Crystal	Space group	Functional	Remark	Result
C10H24HgCl2N4S2	P-1	ML-r2SCAN+rVV10	-	CBM effective mass 2.52 mₑ
SrAu2O4	C2/c	ML-r²SCAN	-	bulk modulus 104 GPa
LaMg5GaCo9Ge4	Cmme	ML-r²SCAN	-	ΔHf -0.20 eV atom⁻¹
cubic AlP (110) covered by cubic CdS (110)	-	ML-r2SCAN+rVV10 with HSE06 band edges	-	valence-band offset (CdS minus AlP) -0.55 eV
Ca2N/single-layer MoSSe (S side down) junction	-	ML-r2SCAN+rVV10 with HSE06 band edges	this method failed a lab check	Schottky barrier to the conduction band 0.42 eV
Tl (10-10)/single-layer WSSe (Se side down) junction	-	ML-r2SCAN+rVV10 with HSE06 band edges	this method failed a lab check	Schottky barrier to the conduction band 0.59 eV
glassy Ga23Ge17Se60 (at.%)	-	ML-r2SCAN+D3	a learned potential made the glass	estimated bandgap without tail states 1.85 eV
ScMnAl4Ru	P2/c	ML-PBEsol + spin-orbit coupling	-	room-temperature resistivity 59 micro-ohm cm